According to ML-r2SCAN, fluorite plutonium dioxide has an average linear thermal expansion coefficient at 300 K of 9.0 ppm/°C.

At the ML-r2SCAN, quasi-harmonic to first order level, LuV2 [Fd-3m] shows a r2SCAN-calculated average linear thermal expansivity at T = 300 K of 10.7 ppm/°C.

At the ML-r2SCAN, quasi-harmonic to first order level, cubic In5Ni10Ge3Au6 [Fd-3m] shows a r2SCAN-calculated average linear thermal expansivity at T = 300 K of 16.3 ppm/°C.

At the ML-r2SCAN level, rhombohedral SiGeB8 [R3] shows an average linear thermal expansion coefficient at 300 K of 3.1 ppm/°C.

According to ML-r2SCAN+U, triclinic lithium tantalum vanadium oxide (Li4TaVO6) [P-1] has an average linear thermal expansion coefficient at 300 K of 17.9 ppm/°C.

At the ML-r2SCAN level, hexagonal lanthanum yttrium manganese silicide (La9Y3Mn4Si20) [P-62m] shows an average linear thermal expansion coefficient at 300 K of 11.0 ppm/°C.

According to ML-r2SCAN, quasi-harmonic to first order, trigonal Ni8TeSe7 [P31m] has a r2SCAN-calculated average linear thermal expansivity at T = 300 K of 12.6 ppm/°C.

At the ML-r2SCAN level, hexagonal aluminum monotelluride [P-6m2] shows an average linear thermal expansion coefficient at 300 K of 9.9 ppm/°C.

At the ML-r2SCAN, quasi-harmonic to first order level, orthorhombic Sc-Tl-Cu-Hg compound Sc2TlCu2Hg11 [Pmm2] shows a r2SCAN-calculated average linear thermal expansivity at T = 300 K of 23.5 ppm/°C.

According to ML-r2SCAN, triclinic copper cadmium phosphide (Cu2CdP8) [P1] has an average linear thermal expansion coefficient at 300 K of 10.0 ppm/°C.

At the ML-r2SCAN, quasi-harmonic to first order level, orthorhombic Y-Mg-Ga compound YMg2Ga2 [Pbca] shows a r2SCAN-calculated average linear thermal expansivity at T = 300 K of 15.6 ppm/°C.

According to ML-r2SCAN+rVV10, quasi-harmonic to first order, SrZr2Br7Cl [I41/amd] has a r2SCAN-calculated average linear thermal expansivity at T = 300 K of 18.3 ppm/°C.

According to ML-r2SCAN, quasi-harmonic to first order, tetragonal MnCoTeO6 [P42nm] has a r2SCAN-calculated average linear thermal expansivity at T = 300 K of 5.3 ppm/°C.

According to ML-r2SCAN, rhombohedral zirconium tantalum zinc nitride (Zr9TaZnN14) [R-3m] has an average linear thermal expansion coefficient at 300 K of 8.6 ppm/°C.

According to ML-r2SCAN, quasi-harmonic to first order, monoclinic La-Mg-Ir compound LaMg3Ir2 [Cm] has a r2SCAN-calculated average linear thermal expansivity at T = 300 K of 11.2 ppm/°C.

At the ML-r2SCAN+rVV10, quasi-harmonic to first order level, cubic hafnium technetium iron antimonide (HfTcFeSb) [F-43m] shows a r2SCAN-calculated average linear thermal expansivity at T = 300 K of 7.3 ppm/°C.

At the ML-r2SCAN level, triclinic zinc cadmium selenide (ZnCd2Se3) [P-1] shows an average linear thermal expansion coefficient at 300 K of 6.2 ppm/°C.

According to ML-r2SCAN, orthorhombic BaZn2B2O6 [P212121] has an average linear thermal expansion coefficient at 300 K of 7.5 ppm/°C.

At the ML-r2SCAN, quasi-harmonic to first order level, Rb2Pd3S4 [Fddd] shows a r2SCAN-calculated average linear thermal expansivity at T = 300 K of 18.1 ppm/°C.

According to ML-r2SCAN+U, tetragonal calcium vanadium oxide (CaV4O9) [P4/n] has an average linear thermal expansion coefficient at 300 K of 11.7 ppm/°C.

According to ML-r2SCAN, quasi-harmonic to first order, monoclinic La6S3Cl5 [C2/m] has a r2SCAN-calculated average linear thermal expansivity at T = 300 K of 13.7 ppm/°C.

At the ML-r2SCAN, quasi-harmonic to first order level, hexagonal Hf-Pd-Ta-Al compound Hf8Pd3Ta5Al12 [P6mm] shows a r2SCAN-calculated average linear thermal expansivity at T = 300 K of 7.8 ppm/°C.

According to ML-r2SCAN, Ti4Au5C3 [P-3m1] has an average linear thermal expansion coefficient at 300 K of 11.0 ppm/°C.

At the ML-r2SCAN level, orthorhombic Ca-Yb-Al-Bi compound Ca2Yb3Al6Bi9 [Pmmm] shows an average linear thermal expansion coefficient at 300 K of 16.3 ppm/°C.